Output of a DFT surrogate for materials that may not exist.

Pd5In3 on a SiGe (001) substrate by ML-DFT-r2SCAN -> interface energy E_int 0.46 J/m^2